Estimates from a network trained on simulations for materials that may not exist.

According to ML-r²SCAN, an intermetallic Y₂Co₂Ga₃(100) slab (space group C2/m) has a surface energy σ of 1.40 J/m².